Machine-learning estimates, not calculations

beta-Si3N4, Sc-on-Si substitution neighboring an O-on-N substitution by surrogate HSE06 hybrid DFT -> complex binding energy for neutral defects (positive means attraction) 5.25 eV
rutile SnO2 (P42/mnm, tetragonal), Te-on-O substitution neighboring a Ni-on-Sn substitution by ML-predicted HSE06 hybrid DFT -> complex binding energy for (Ni_Sn–Te_O)^{4+} formed from Ni_Sn^{0} + Te_O^{4+} (positive means attraction) 3.38 eV
GaN, Y-on-Ga substitution neighboring a S-on-N substitution by estimated HSE06 hybrid DFT -> complex binding energy for (S_N–Y_Ga)^{1+} formed from S_N^{1+} + Y_Ga^{0} (positive means attraction) -0.15 eV
InGaZnO4 (P2/m), Ga on Zn's site next to Sc on In's site, an ordered alloy by ML-HSE06 hybrid DFT -> complex binding energy for neutral defects (positive means attraction) 0.03 eV